ML estimates for materials that may not exist.

- LaGaFe7Co2Pt16 (F-43m): ML-r²SCAN unscreened plasma frequency 3.11 eV
- Ag2BiTeSe2 (Cmc21): ML-r2SCAN+rVV10 unscreened plasma frequency 1.84 eV
- BaZn2 (Imma): ML-r²SCAN unscreened plasma frequency 3.21 eV
- Pt2GeSi (Pmc21): ML-r²SCAN unscreened plasma frequency 4.75 eV